{"compound": "scandium gallium carbide (Sc3GaC)", "space_group": "Pm-3m", "method": "ML-r2SCAN meta-GGA", "formation energy per atom [eV/atom]": -0.78}
{"compound": "tantalum carbide (Ta3C2)", "space_group": "R-3m", "method": "ML-r2SCAN+rVV10", "formation energy per atom [eV/atom]": -0.74}